Surrogate-model predictions for real and hypothetical materials (not calculations):

At the ML-r2SCAN+rVV10 level, SrBaMnS3 (Cmcm) shows a DFT+SOC formation energy of -2.00 eV atom⁻¹.
According to ML-r2SCAN+rVV10, Cu2Te3 (Fdd2) has a DFT+SOC formation energy of 0.04 eV atom⁻¹.